formula  symmetry  theory  conduction-band effective mass [m0]
Na2Ga2SeO2  C2/m  ML-DFT (r2SCAN)  0.3